ML-r²SCAN predicts that a (11-22)-oriented hexagonal Fe6LaSi6 surface (space group P6/mmm) has a surface energy γ of 1.6 J/m^2.

ML-r²SCAN predicts that a (211)-oriented cubic Al6Sr surface (space group Pm-3m) has a work function of 3.9 eV.

ML-r²SCAN predicts that orthorhombic Bi2Co2NbSc (space group Fmmm) has a static dielectric constant of 38.

ML-r2SCAN+rVV10 predicts that Zr(0001) on top of WC-terminated W2C(110) (ζ-Fe2N structure) (remark: this method failed a lab check) has a reversible work per unit area to separate the interface into two free surfaces of 4.9 J/m^2.

ML-r²SCAN gives amorphous Sc93La7 oxynitride with 17% N (remark: a learned potential made the glass) an ε(0) of 23.

ML-HSE gives the (0001) surface of VMoO5F (space group P31m) (from the bulk band edges) an IP of 9.8 eV.

ML-RPBE predicts that a (1-10)-oriented triclinic Te6Ti7 surface (space group P-1) has a *CO adsorption energy ΔE from RPBE of -1.6 eV.

ML-r2SCAN, quasi-harmonic to first order gives tetragonal AlLiO2 (space group I-42d) a mean linear thermal expansion coefficient at 300 K from r2SCAN of 9 10⁻⁶/K.